# Properties predicted by machine learning for materials that may not exist (not first-principles results)

tetragonal PbF4(001)/cubic GaAs(110) stack
functional: ML-r2SCAN+rVV10
remark: this method failed a lab check
work per unit area to separate the interface into two free surfaces: 1.96 J m-2

Cs2SnMoF6 (space group P-6m2)
functional: ML-hybrid DFT (HSE06)
estimated VBM–CBM gap: 3.41 eV

amorphous NbCoN (atomic ratio Nb:Co:N = 89:5:6, 3.338 g/cm3)
functional: ML-r2SCAN+rVV10
remark: a learned potential made the glass
E: 258 GPa

AgAl5S8 (space group #4)
functional: ML-r2SCAN+rVV10
effective mass of electrons: 0.47 m₀